Estimates for ideal, clean interfaces

estimated r2SCAN+rVV10 gives I41md NbP(001) on Pnma TlF3(010) (remark: this method failed a lab check: work of separation) a W_sep of 6.38 J/m^2. estimated r2SCAN+rVV10 predicts that a cubic HfW₂(100)/cubic PbSe(111) stack (remark: this method failed a lab check: work of separation) has a W_sep of 2.31 J/m^2. estimated r2SCAN+rVV10 gives a perovskite Ti₃AlC(100)/rhombohedral CuAlO₂(011̄2) stack (remark: this method failed a lab check: work of separation) a W_sep of 2.1 J/m^2. estimated r2SCAN+rVV10 predicts that R-3m Ba2PCl(0001) on Pnnm InS(010) has a W_sep of 0.64 J/m^2. estimated r2SCAN+rVV10 gives a hexagonal Zn(0001)/trigonal Sb₂Te(0001) stack a W_sep of 0.57 J/m^2. estimated r2SCAN+rVV10 gives a Re(0001)/Mg-ended MgB₂(0001) stack (remark: this method has passed no lab check, and failed one on pairs that react) a W_sep of 3.24 J/m^2. estimated r2SCAN+rVV10 predicts that a tetragonal Pd₄Se(100)/marcasite-type CuSe₂(010) stack has a W_sep of 2.05 J/m^2. estimated r2SCAN+rVV10 gives a hexagonal Re(0001)/hexagonal Dy(101̄0) stack a W_sep of 3.63 J/m^2.